Machine-learning estimates, not calculations

ML-HSE06 run on wurtzite AlN, Fe substituting for Al adjacent to the Si_Al substitutional defect finished: binding energy of the complex formed via Fe_Al(0) + Si_Al(+1) → Fe_Al–Si_Al(+1) = 0.04 eV
estimated HSE06 run on wurtzite GaN (P63mc), nearest-neighbor pair of an extra, interstitial Na atom and F substituting for N finished: binding energy (positive if they attract) (Fermi level at mid-gap) = -1 eV
ML-HSE06 run on alpha-quartz SiO2 (P3221), V_O-Li_i pair (remark: shallow levels aren't counted) finished: ε(0/-1) above the valence band maximum = 6.63 eV
ML-estimated HSE06 run on 4H-SiC (P63mc), Cu atom occupying a C site next to Mg replacing a Si atom finished: defect-pair binding energy for Cu_C(-2) + Mg_Si(-2) → Cu_C–Mg_Si(-4) = -1.36 eV
ML-predicted HSE06 run on silicon, interstitial chromium next to interstitial chromium finished: binding energy (positive if they attract) (Cr_i(+1) + Cr_i(+1) → Cr_i–Cr_i(+2)) = 0.21 eV
ML-estimated HSE06 run on Hf0.5Zr0.5O2 in hafnia's polar orthorhombic form, with Hf and Zr in alternate (001) planes, substitutional Li on the Hf site paired with the P_Zr substitutional defect at nearest-neighbour distance finished: fixed-charge binding energy for Li_Hf(-3) + P_Zr(-1) → Li_Hf–P_Zr(-4) = 0.15 eV
estimated HSE06 run on β-Ga2O3, nearest-neighbor pair of a N atom at an interstitial site and O on the Ga site finished: fixed-charge binding energy (q = +3) = 1.06 eV
ML-estimated r2SCAN run on α-Al2O3, Nb substituting Al and migrating via a Al vacancy with charge -1 finished: long-range migration barrier = 2.74 eV
ML-HSE06 run on monoclinic HfO2 (P21/c), complex of a Nb atom occupying a Hf site and P replacing an O atom finished: energy released by the reaction Nb_Hf(+1) + P_O(+5) → Nb_Hf–P_O(+6) = -0.78 eV
estimated HSE06 run on CaF2, interstitially diffusing As in the +1 charge state, fluorite-type finished: energy barrier for diffusion (excluding formation) = 1.11 eV
surrogate HSE06 run on ZrO2 (P21/c), interstitially diffusing Ge [-2], monoclinic finished: migration energy = 1.82 eV
surrogate HSE06 run on h-BN, interstitial Cu next to interstitial H finished: binding energy (positive if they attract) (Cu_i(+1) + H_i(+1) → Cu_i–H_i(+2)) = -0.82 eV
ML-predicted HSE06 run on B3 AlAs, one Mn atom in an interstitial position as a nearest neighbour of a single Ti atom replacing Al (remark: shallow levels aren't counted) finished: transition level above valence band (+1/0) = 1.26 eV
ML-estimated HSE06 run on bixbyite In2O3 (Ia-3), complex of substitutional calcium on the indium sublattice and a Fe_i interstitial (remark: shallow levels aren't counted) finished: +2/+1 charge-state transition energy above the VBM = 1.34 eV
surrogate HSE06 run on rhombohedral LaAlO3, Ta occupying one Al site as a nearest neighbour of substitutional Li on the La site (remark: shallow levels aren't counted) finished: transition level above valence band (0/-1) = 4.76 eV
ML-HSE06 run on crystalline InGaZnO4, with Ga and Zn ordered in rows, Zr_Ga substitutional defect and the Zn monovacancy side by side (remark: shallow levels aren't counted) finished: ε(0/-1) − E_V = 0.83 eV